# Learned estimates of DFT results for real and hypothetical materials

Os in Pd at 750 K | ML-DFT (r2SCAN) | GB segregation free energy -0.2 eV
W alloyed with Zn (T = 600 K) | ML-DFT (r2SCAN) | GB segregation free energy -0.9 eV
W alloyed with I (T = 650 K) | ML-DFT (r2SCAN) | GB segregation free energy -2.4 eV
Ta alloyed with W (T = 450 K) | ML-DFT (r2SCAN) | GB segregation free energy -0.2 eV